# Predictions of a model fitted to DFT for materials that may not exist

rhombohedral CdInSbSe in #160 was studied in ML-HSE06+D3, where its predicted bandgap equals 0.51 eV.